A fitted model's guesses for possibly hypothetical materials (not first-principles results):

[ML-r2SCAN+rVV10] non-crystalline Si-Mg-Nb-O (cation ratio Si:Mg:Nb = 64:31:5) (remark: a learned potential made the glass): density = 2.70 g/cm³
[ML-r2SCAN+rVV10] non-crystalline germanium-silicon-selenium (30 at.% Ge, 38 at.% Si and 32 at.% Se) (remark: a learned potential made the glass): density = 3.95 g/cm³
[ML-r2SCAN+rVV10] amorphous Sb11Ge13Se76 (remark: a learned potential made the glass): density = 4.48 g/cm³
[ML-r2SCAN+rVV10] non-crystalline scandium-hafnium-selenium (33 at.% Sc, 32 at.% Hf and 35 at.% Se) (remark: a learned potential made the glass): density = 7.63 g/cm³
[ML-r2SCAN+rVV10] amorphous Nb58Hf28Al14 oxide (remark: a learned potential made the glass): density = 5.47 g/cm³
[ML-r2SCAN+rVV10] non-crystalline arsenic-antimony-sulfur (21 at.% As, 57 at.% Sb and 22 at.% S) (remark: a learned potential made the glass): density = 5.34 g/cm³
[ML-DFT (r2SCAN)] amorphous yttrium-titanium (63 at.% Y and 37 at.% Ti) (remark: a learned potential made the glass): density = 4.44 g/cm³
[ML-r2SCAN+rVV10] non-crystalline arsenic-antimony-tellurium-selenium (52 at.% As, 10 at.% Sb, 24 at.% Te and 14 at.% Se) (remark: a learned potential made the glass): density = 5.18 g/cm³
[ML-r2SCAN+rVV10] non-crystalline Si26La11.5B5.1O18.4N39 (remark: a learned potential made the glass): density = 4.06 g/cm³
[ML-DFT (r2SCAN)] amorphous tungsten-zirconium-aluminum (45 at.% W, 36 at.% Zr and 19 at.% Al) (remark: a learned potential made the glass): density = 10.77 g/cm³
[ML-r2SCAN+rVV10] non-crystalline Zn-Ge-W-O (cation ratio Zn:Ge:W = 65:24:11) (remark: a learned potential made the glass): density = 5.52 g/cm³
[ML-r2SCAN+rVV10] amorphous In70Ge14Si9Au7 oxide (remark: a learned potential made the glass): density = 6.30 g/cm³
[ML-r2SCAN+rVV10] amorphous S51W31Si18 oxide (remark: a learned potential made the glass): density = 3.80 g/cm³
[ML-r2SCAN+rVV10] non-crystalline Si-Li-O (cation ratio Si:Li = 64:36) (remark: a learned potential made the glass): density = 2.32 g/cm³
[ML-r2SCAN+rVV10] non-crystalline tin-arsenic-selenium (17 at.% Sn, 35 at.% As and 48 at.% Se) (remark: a learned potential made the glass): density = 4.89 g/cm³
[ML-r2SCAN+rVV10] non-crystalline gallium-arsenic-selenium-sulfur (4 at.% Ga, 25 at.% As, 19 at.% Se and 52 at.% S) (remark: a learned potential made the glass): density = 3.27 g/cm³
[ML-r2SCAN+rVV10] non-crystalline IGTO (In:Ga:Sn = 60:24:16) (remark: a learned potential made the glass): density = 6.51 g/cm³
[ML-r2SCAN+rVV10] non-crystalline Si-Sr-Mg-O (cation ratio Si:Sr:Mg = 69:20:11) (remark: a learned potential made the glass): density = 2.89 g/cm³
[ML-r2SCAN+rVV10] amorphous Si46Ta29Co25 oxide (remark: a learned potential made the glass): density = 4.53 g/cm³
[ML-r2SCAN+rVV10] non-crystalline Zn-Ge-Ga-Hf-O (cation ratio Zn:Ge:Ga:Hf = 35:34:20:11) (remark: a learned potential made the glass): density = 5.57 g/cm³
[ML-r2SCAN+rVV10] non-crystalline Ta-Ti-Ge-Hf-O (cation ratio Ta:Ti:Ge:Hf = 73:13:10:4) (remark: a learned potential made the glass): density = 6.88 g/cm³
[ML-r2SCAN+rVV10] non-crystalline Si-Ba-Hf-O (cation ratio Si:Ba:Hf = 64:23:13) (remark: a learned potential made the glass): density = 3.98 g/cm³
[ML-r2SCAN+rVV10] amorphous La51Ti42Zr4Te3 oxide (remark: a learned potential made the glass): density = 5.39 g/cm³
[ML-DFT (r2SCAN)] amorphous Zr65W35 (remark: a learned potential made the glass): density = 9.95 g/cm³
[ML-r2SCAN+rVV10] non-crystalline Zn-Si-Ga-O (cation ratio Zn:Si:Ga = 51:33:16) (remark: a learned potential made the glass): density = 4.18 g/cm³
[ML-r2SCAN+rVV10] non-crystalline Sn-P-Sr-O (cation ratio Sn:P:Sr = 48:39:13) (remark: a learned potential made the glass): density = 4.62 g/cm³
[ML-r2SCAN+rVV10] amorphous Ti52Nb27Si12Ba9 oxide (remark: a learned potential made the glass): density = 4.10 g/cm³
[ML-r2SCAN+rVV10] non-crystalline germanium-tellurium-sulfur (11 at.% Ge, 54 at.% Te and 35 at.% S) (remark: a learned potential made the glass): density = 4.56 g/cm³
[ML-r2SCAN+rVV10] non-crystalline La-Hf-Ti-O (cation ratio La:Hf:Ti = 54:24:22) (remark: a learned potential made the glass): density = 6.55 g/cm³
[ML-r2SCAN+rVV10] amorphous Sb24Se42S34 (remark: a learned potential made the glass): density = 4.23 g/cm³
[ML-r2SCAN+rVV10] non-crystalline Hf-Zn-In-O (cation ratio Hf:Zn:In = 50:30:20) (remark: a learned potential made the glass): density = 8.05 g/cm³
[ML-r2SCAN+rVV10] non-crystalline Na-doped BaO (21 cation % Na) (remark: a learned potential made the glass): density = 5.19 g/cm³